Machine-learning estimates for known or invented materials (not simulated directly)

Compound	Space group	System	Functional	Remark	Result
La8Ni4RuPt3 intermetallic	Fmm2, No. 42	-	ML-r2SCAN	-	modulus of elasticity in shear 17 GPa
non-crystalline germanium-silicon-sulfur (53 at.% Ge, 7 at.% Si and 40 at.% S)	-	-	ML-r2SCAN+D3	a learned potential made the glass	formation energy per atom -0.1 eV per atom
KHfNb2ZnGaO9	P-1, No. 2	-	ML-r2SCAN	-	electronic dielectric permittivity ε_el (r2SCAN meta-GGA) 4.2
Mg3CdSn2Ge2O10	R3, No. 146	-	ML-r2SCAN	-	ε_s 11
NiMn2Ti3(PO4)6	R3, No. 146	-	ML-r2SCAN+U	-	estimated band gap 2.0 eV
non-crystalline (Ge0.55Zr0.28Hf0.17)O2	-	-	ML-r2SCAN+rVV10	a learned potential made the glass	ρ 5.3 g/cm³
strontium tin oxide (Sr2SnO4)	Imma, No. 74	-	ML-HSE06	-	formation enthalpy -2.4 eV per atom
lanthanum zirconium oxide (La6ZrO12)	R-3, No. 148	-	ML-r2SCAN	-	bulk elastic modulus 127 GPa
non-crystalline Mg/Ti-doped SiO2 (8 cation % Mg and 6 cation % Ti)	-	-	ML-HSE06	a learned potential made the glass	estimated electronic band gap taking tail states into account 4.8 eV
Mg5SiSb2	I-4m2, No. 119	neutral Si monovacancy (V_Si), Si-rich	ML-r2SCAN	-	E_f 2.1 eV
C14H15N3OS	P21	-	ML-r2SCAN+rVV10	-	average electron effective mass 6 mₑ
Cr	Pm-3n	dilute Au solute	ML-r2SCAN	-	heat of solution with respect to the pure elemental solute 1.3 eV